Estimated by a model fitted to DFT

With ML-DFT-HSE06, we obtain for a Ca dopant on a Hf site neighboring N in an interstitial position (Ca_Hf–Nᵢ) in monoclinic hafnia (P2₁/c, monoclinic) (remark: shallow levels aren't counted) a (1+/0) thermodynamic transition level below the conduction band edge of 4.08 eV.